- a-Ge0.41Ti0.39Y0.2O1.27N0.42: ML-r2SCAN+rVV10 (remark: a learned potential made the glass) E 112 GPa
- amorphous Nb84Sc16 oxide: ML-r2SCAN+rVV10 (remark: a learned potential made the glass) E 74 GPa
- a-Se54Al31Ge10Si5: ML-r2SCAN+rVV10 (remark: a learned potential made the glass) E 36.6 GPa
- a-ZnO-In2O3-Ga2O3 (25.7 mol% In2O3 and 5.9 mol% Ga2O3, balance ZnO): ML-r2SCAN+rVV10 (remark: a learned potential made the glass) E 100 GPa